Estimates, from a fitted model

Columns: ML-estimated forbidden gap [electron volts]; ML-estimated formation enthalpy [eV/atom]; ML-estimated zero-frequency dielectric constant; ML-estimated modulus of compression [GPa]; ML-estimated atomic volume [Å^3]
Cs2.97K0.03Bi2Br9 (cesium potassium bismuth bromide): 2.6 -1.37 12.0 12 38.7
Na6ZnSe3.7S0.3: 2.9 -1.20 8.3 29 24.5
Li3EuAs1.9P0.1: 1.1 -1.04 15.4 39 19.39
B6Ca10Ge15.36O51Si0.64: 5.5 -2.55 10.8 110 11.77
RbAlI3 (rubidium aluminum iodide): 3.4 -1.15 7.2 11 41.9
Ba2Ga0.25Gd0.75InSe5: 2.3 -1.74 14.4 42 29.5
MgO3Si0.3Ti0.7: 3.9 -3.21 15.4 150 10.38
Sn0.3Te0.2Pb0.7Se0.8 [Fm-3m]: 0.09 -0.44 366 48 29.3
BaV4O11 (barium vanadium oxide) [P21/c]: 1.8 -2.58 15.9 62 13.10
K2Sm2Sb2Se9: 1.4 -1.13 18.7 28 28.6
Ca2Zn0.25Mg0.75N2 (calcium zinc magnesium nitride): 2.2 -0.92 13.6 90 16.37
Zn0.4Hg0.6S (zinc mercury sulfide): 1.5 -0.52 14.5 63 22.8
Sc2Cr4Br3 (scandium chromium bromide): 0.63 -0.80 11.9 44 20.0
SrHoClO2: 5.6 -3.45 12.9 80 18.26
La5As2Se9Cl2.97Ce0.03: 2.0 -1.75 16.5 48 26.6
Na0.5GePb0.7525Sn0.9975S4: 1.9 -0.56 31.6 30 24.6